Surrogate-model predictions

surrogate HSE06 predicts that the Ti-C pair (Ti_Al–C_i) in wurtzite AlN (P63mc) has an E_bind (Ti_Al[0] + C_i[-] -> (Ti_Al–C_i)[-], energy cost of separating the pair) of 2.19 eV.
estimated HSE06 predicts that the C-N pair (C_Zr–N_O) in baddeleyite (O2Zr) has an E_bind (C_Zr[0] + N_O[5+] -> (C_Zr–N_O)[5+], energy cost of separating the pair) of 3.19 eV.
estimated HSE06 predicts that the S-Te pair (S_Ge–Te_Ge) in alpha-Ge (remark: shallow levels aren't counted) has a (2+/0) defect level above the top of the valence band of 0.65 eV.
ML-predicted r2SCAN gives diffusion of the Bi_C-V_C complex in 4H-CSi (+2 charge state) a migration barrier of 6.51 eV.
estimated r2SCAN gives S migration by the interstitial mechanism in GaP (F-43m) (zinc-blende, charge -2) a migration barrier of 1.14 eV.
ML-HSE06 gives the Fe-La pair (Fe_Ga–La_Zn) in monoclinic GaInO4Zn (P2/m) (ordered alloy) an E_bind (Fermi level in the middle of the gap, energy cost of separating the pair) of 0.12 eV.
ML-HSE06 gives the S-Mn pair (S_O–Mn_i) in rocksalt MgO (remark: shallow levels aren't counted) a (3+/2+) defect level above the top of the valence band of 1.8 eV.
ML-estimated HSE06 predicts that the Cd-Ti pair (Cd_B–Ti_B) in c-BN (remark: shallow levels aren't counted) has a (+/0) defect level above the top of the valence band of 0.61 eV.
ML-HSE06 predicts that Ca on F's site next to interstitial vanadium (V, which isn't a vacancy) in CaF2 (Fm-3m) has an E_bind (Ca_F[-] + vanadium_i[0] -> (Ca_F–vanadium_i)[-], energy cost of separating the pair) of 1.09 eV.
estimated r2SCAN predicts that He hopping between interstitial positions in fcc Rh has a migration barrier of 0.29 eV.
ML-estimated HSE06 gives the Ga-S pair (Ga_O–S_O) in corundum (Al2O3) an E_bind (neutral defects, energy cost of separating the pair) of 1.03 eV.
ML-HSE06 predicts that the Al-W pair (Al_Hf–W_Hf) in monoclinic ordered Hf0.5Zr0.5O2 (Pc) (ordered alloy) has an E_bind (Al_Hf[-] + W_Hf[+] -> (Al_Hf–W_Hf)[0], energy cost of separating the pair) of 0.37 eV.
estimated HSE06 predicts that the B-Cu pair (B_C–Cu_i) in cubic diamond (C) has an E_bind (Fermi level at the conduction band minimum, energy cost of separating the pair) of -0.39 eV.
estimated r2SCAN gives diffusion of the Ga_N-V_N complex in orthorhombic N2OSi2 (+1 charge state) a migration barrier of 3.91 eV.
estimated HSE06 gives Ca on Ce's site next to Ti on Ce's site in ceria (CeO2) (Fm-3m) (remark: shallow levels aren't counted) a (+/0) defect level above the top of the valence band of 0.76 eV.
estimated HSE06 gives the Mg-Mn pair (Mg_Ti–Mn_Ti) in rutile O2Ti (remark: shallow levels aren't counted) a (2+/+) defect level above the top of the valence band of 0.3 eV.
ML-predicted HSE06 predicts that the Mo-Zn pair (Mo_Ga–Zn_Ga) in monoclinic Ga2O3 (remark: shallow levels aren't counted) has a (2+/+) defect level above the top of the valence band of 1.75 eV.
estimated HSE06 predicts that P on In's site next to Re on In's site in zinc-blende InP (F-43m) has an E_bind (Fermi level in the middle of the gap, energy cost of separating the pair) of -0.01 eV.
ML-estimated HSE06 predicts that Ba on Hf's site next to interstitial N in monoclinic HfO2 (P21/c) has an E_bind (Ba_Hf[2-] + N_i[2+] -> (Ba_Hf–N_i)[0], energy cost of separating the pair) of 1.86 eV.
surrogate HSE06 gives Zr hopping between interstitial positions in zincblende AsB (+1 charge state) a migration barrier of 2.93 eV.
ML-predicted HSE06 gives the Mg-vacancy pair (Mg_Al–V_As) in cubic AlAs (remark: shallow levels aren't counted) a (0/-) defect level above the top of the valence band of 1.61 eV.
surrogate HSE06 gives the Cd-Zr pair (Cd_Sn–Zr_Sn) in rutile O2Sn (P42/mnm) an E_bind (Cd_Sn[2-] + Zr_Sn[0] -> (Cd_Sn–Zr_Sn)[2-], energy cost of separating the pair) of 0.29 eV.
ML-HSE06 gives Ge hopping between interstitial positions in zincblende CdTe (+4 charge state) a migration barrier of 1.29 eV.
ML-predicted HSE06 predicts that Re on Si's site next to interstitial O in β-Si3N4 (P63/m) has an E_bind (Re_Si[2+] + O_i[0] -> (Re_Si–O_i)[2+], energy cost of separating the pair) of 0.27 eV.